Estimates for ideal, clean interfaces

Within ML-r²SCAN+rVV10, C2/m Sc2Si2O7(010) on Fm-3m Rb2TeCl6(111) is found to have a separation work of 0.64 J m⁻².
I4/mmm Ba3In2O6(001) on P21/c As2Se3(010) was studied in ML-r²SCAN+rVV10, where its separation work equals 0.42 J m⁻².